These calculated values have been blurred a little, so none is exact

approximate HSE06 gives the Hᵢ–V_In complex in cubic diindium trioxide an Eb for neutral defects (positive means attraction) of 2.21 eV.

approximate HSE06 gives the Si_Hf–B_Si complex in zircon-type hafnium(IV) silicate (remark: the host may rearrange around B_Si–Si_Hf(+2)) an Eb for B_Si¹⁺ + Si_Hf¹⁺ → (B_Si-Si_Hf)²⁺ (positive means attraction) of 0.98 eV.

approximate HSE06 predicts that the O_C–N_C complex in 4H-carborundum has an Eb for N_C¹⁺ + O_C²⁺ → (N_C-O_C)³⁺ (positive means attraction) of -0.73 eV.

approximate HSE06 predicts that the Hᵢ–Y_Al complex in α-aluminum(III) oxide has an Eb for p-type limit, EF = Ev (positive means attraction) of 0.13 eV.

approximate HSE06 gives the Si_Al–Si_Al complex in wurtzite aluminium nitride (space group P6₃mc) an Eb for p-type limit, EF = Ev (positive means attraction) of -1.13 eV.

approximate HSE06 gives the V_Ga–Hf_In complex in indium gallium zinc oxide (space group P2/m) (ordered alloy) (remark: Hf_In–v_Ga can rearrange into a lower defect; the host may rearrange around v_Ga(0); v_Ga can rearrange into a lower defect) an Eb for neutral defects (positive means attraction) of 2.24 eV.

approximate HSE06 gives Mn on Ga's site next to interstitial H in wurtzite GaN (space group P63mc) an Eb for Mn_Ga¹⁺ + Hᵢ¹⁺ → (Mn_Ga-Hᵢ)²⁺ (positive means attraction) of -0.01 eV.

approximate HSE06 predicts that the V_Hf–F_O complex in hafnium(IV) oxide (space group Pca2₁) (remark: F_O–v_Hf(-5) may not be converged; F_O–v_Hf can rearrange into a lower defect; v_Hf(-4) may not be converged; v_Hf can rearrange into a lower defect) has an Eb for F_O¹⁻ + V_Hf⁴⁻ → (F_O-V_Hf)⁵⁻ (positive means attraction) of 0.9 eV.

approximate HSE06 predicts that the Hᵢ–Cl_O complex in baddeleyite (zirconium(IV) oxide) has an Eb for Cl_O⁰ + Hᵢ¹⁻ → (Cl_O-Hᵢ)¹⁻ (positive means attraction) of 0.21 eV.

approximate HSE06 gives the V_O–Nb_Ti complex in tetragonal strontium titanium trioxide (space group I4/mcm) (remark: sensitive to the host's soft mode; the perfect host can distort, which the reference lacks) an Eb for neutral defects (positive means attraction) of -0.82 eV.

approximate HSE06 gives the V_S–Ti_Mo complex in 2H-moly disulfide (space group P6₃/mmc) an Eb for Ti_Mo²⁻ + V_S⁰ → (Ti_Mo-V_S)²⁻ (positive means attraction) of 0.8 eV.

approximate HSE06 predicts that F on O's site next to a vacancy of O in rutile GeO2 (space group P42/mnm) has an Eb for F_O¹⁺ + V_O⁰ → (F_O-V_O)¹⁺ (positive means attraction) of 0.43 eV.

approximate HSE06 predicts that the In_Si–Au_Si complex in diamond cubic elemental silicon has an Eb for Au_Si¹⁺ + In_Si¹⁻ → (Au_Si-In_Si)⁰ (positive means attraction) of 1.05 eV.

approximate HSE06 gives Cl on Te's site next to a vacancy of Te in zinc-blende CdTe (space group F-43m) (remark: the host may rearrange around Cl_Te–v_Te(+1)) an Eb for EF = Ev + Eg/2 (positive means attraction) of -0.07 eV.

approximate HSE06 gives the F_O–Al_Ti complex in rutile titanium(IV) oxide (space group P4₂/mnm) (remark: sensitive to the host's soft mode) an Eb for Fermi level at the host's own trapped electron's level (positive means attraction) of 0.33 eV.

approximate HSE06 predicts that the Li_Ga–C_O complex in β-gallium sesquioxide (remark: C_O–Li_Ga(-1) has rearranged away from the named sites) has an Eb for C_O¹⁺ + Li_Ga²⁻ → (C_O-Li_Ga)¹⁻ (positive means attraction) of 1.59 eV.

approximate HSE06 predicts that the Oᵢ–Zr_Y complex in C-type yttrium sesquioxide has an Eb for Zr_Y¹⁺ + Oᵢ²⁻ → (Zr_Y-Oᵢ)¹⁻ (positive means attraction) of 0.32 eV.

approximate HSE06 predicts that Al on Hf's site next to Si on Hf's site in HfZrO4 (space group Pc) (an ordered alloy) has an Eb for neutral defects (positive means attraction) of 0.47 eV.

approximate HSE06 predicts that the V_B–Si_B complex in c-boron nitride has an Eb for Si_B¹⁺ + V_B¹⁻ → (Si_B-V_B)⁰ (positive means attraction) of 1.73 eV.

approximate HSE06 gives the P_Si–B_Si complex in low quartz (silicon(IV) oxide) an Eb for neutral defects (positive means attraction) of 5.4 eV.

approximate HSE06 gives the Hᵢ–Sn_Ge complex in germanium-I an Eb for EF = Ev + Eg/2 (positive means attraction) of 0.17 eV.

approximate HSE06 gives the Cu_Zn–Cl_O complex in wurtzite zinc monoxide (space group P6₃mc) an Eb for Cl_O¹⁺ + Cu_Zn⁰ → (Cl_O-Cu_Zn)¹⁺ (positive means attraction) of 0.66 eV.

approximate HSE06 predicts that the O_C–As_C complex in carbon (space group Fd3̄m) has an Eb for p-type limit, EF = Ev (positive means attraction) of -0.22 eV.

approximate HSE06 gives the P_Si–N_O complex in zircon-type ZrSiO₄ (remark: N_O–P_Si(+6) may not be converged; N_O(+5) can rearrange into a lower defect; N_O(+5) may not be converged; the host may rearrange around N_O(+5)) an Eb for N_O⁵⁺ + P_Si¹⁺ → (N_O-P_Si)⁶⁺ (positive means attraction) of -2.44 eV.